Estimated by a model fitted to DFT

Q: What does estimated hybrid DFT (HSE06) give for a complex of a Be-for-Hf substitution and a Sc-for-Hf substitution in monoclinic HfO2 (#14) (remark: shallow levels aren't counted)?
A: The charge-state transition level (0/−) under the CBM is 4.65 eV.